Learned estimates of DFT results (not simulated directly):

[an ML model of the study of adsorption in HSE06+D4 (starting from r2SCAN's structures)] orthorhombic Mn7C (Pmm2), (100) surface: energy of adsorption of NH3 from the D4-corrected HSE06 hybrid functional = -1.1 eV
[ML-RPBE] tetragonal Cd3Be2O5 (P-421m), (201) surface: DFT (RPBE) adsorption energy for H* = -0.6 eV
[ML-DFT-r2SCAN] ScVN (P4/nmm), (001) surface: DFT-r2SCAN adsorption energy of atomic hydrogen = -0.2 eV
[ML-DFT-r2SCAN] cubic Ca6In7O16 (I-43d), (411) surface: DFT-r2SCAN adsorption energy of atomic oxygen = 0.8 eV
[ML-RPBE] monoclinic GeBe2S3 (Cc), (010) surface: DFT (RPBE) adsorption energy for H* = 0.8 eV
[ML-DFT-r2SCAN] orthorhombic V12MoAu3 (Pmmm), (010) surface: ΔE_CH3* (r2SCAN) = -0.5 eV
[ML-RPBE] Mg6IrBi2 (P-62m), (10-10) surface: RPBE adsorption energy of CO = -0.5 eV
[ML-DFT-r2SCAN] orthorhombic Ti3IrO (Cmcm), (110) surface: DFT-r2SCAN adsorption energy of atomic fluorine = -2.9 eV
[an ML model of the study of adsorption in HSE06+D4 (starting from r2SCAN's structures)] monoclinic WO3 (P21/c), (001) surface: H adsorption energy (HSE06+D4) = -0.6 eV
[ML-RPBE] hexagonal Sb2Ni3Ag (P63/mmc), (10-10) surface: RPBE adsorption energy of OH = 0.4 eV
[ML-DFT-r2SCAN] orthorhombic Ga3Ag5 (Cmmm), (221) surface: ΔE_CH3* (r2SCAN) = 1.0 eV
[an ML model of the study of adsorption in HSE06 (starting from r2SCAN's structures)] tetragonal ZnTi4N5 (I4/m), (310) surface: DFT-HSE06 adsorption energy of atomic nitrogen = 1.1 eV
[ML-DFT-r2SCAN] ZrCrIr (P4/nmm), (001) surface: DFT-r2SCAN adsorption energy of atomic oxygen = -2.3 eV
[ML-RPBE] monoclinic ScZr4N (C2/c), (100) surface: DFT (RPBE) adsorption energy for H* = -1.1 eV
[an ML model of the study of adsorption in HSE06 (starting from r2SCAN's structures)] rhombohedral W3OS3 (R-3), (10-11) surface: DFT-HSE06 adsorption energy of atomic fluorine = -0.6 eV
[an ML model of the study of adsorption in HSE06 (starting from r2SCAN's structures)] cubic PbCu4Au3O12 (Im-3), (110) surface: DFT-HSE06 adsorption energy of atomic hydrogen = -2.6 eV
[ML-RPBE] tetragonal MgCuSi2 (P4/nmm), (100) surface: DFT (RPBE) adsorption energy for H* = -0.3 eV
[ML-DFT-r2SCAN] tetragonal MnFe2Cr3 (P4/mmm), (102) surface: ΔE_H2O* (r2SCAN) = -0.7 eV
[ML-RPBE] tetragonal Mn3O7 (I4/mmm), (110) surface: DFT (RPBE) adsorption energy for H* = -1.6 eV
[an ML model of the study of adsorption in HSE06 (starting from r2SCAN's structures)] tetragonal LiPt2H7 (I4/mmm), (101) surface: energy of adsorption of CO from the Heyd–Scuseria–Ernzerhof (HSE06) functional = -0.4 eV
[ML-RPBE] rhombohedral Ce3LiZn4 (R-3m), (01-18) surface: DFT (RPBE) adsorption energy for H* = -0.5 eV
[ML-RPBE] tetragonal CrTiO4 (I-4), (112) surface: DFT (RPBE) adsorption energy for H* = -1.0 eV
[ML-DFT-r2SCAN] hexagonal Sr3Cr2MoO9 (P63/mmc), (11-20) surface: ΔE_COOH* (r2SCAN) = -1.3 eV
[ML-DFT-r2SCAN] rhombohedral GeIr2Al9 (R-3m), (0001) surface: DFT-r2SCAN adsorption energy of atomic hydrogen = -0.3 eV